Rough figures, taken from calculations and perturbed at random

Compound & Space group & System & Functional & Remark & Result \\
\hline
β-Si3N4 & P63/m & substitutional Al on the Si site with substitutional C on the N site as its nearest neighbour & approximate HSE06 & - & ε(+1/0) measured down from the conduction band edge 5.92 eV \\
rhombohedral LaAlO3 & - & first-neighbour pair formed by substitutional Ca on the La site and Sr at a site normally held by La & approximate HSE06 & - & transition level below conduction band (0/-1) 4.75 eV \\
β-Ga2O3 & - & vacant Ga site next to an O vacancy & approximate HSE06 & a lower state of v_Ga–v_O(+2) may be missing; v_Ga–v_O can rearrange into a lower defect & ε(+2/0) measured down from the conduction band edge 2.85 eV \\
alpha-Ge & - & substitutional S on the Ge site next to one In atom in place of a host Ge atom & approximate HSE06 & a level of In_Ge–S_Ge(-1) may be missing & 0/-1 thermodynamic level below the CBM 0.18 eV \\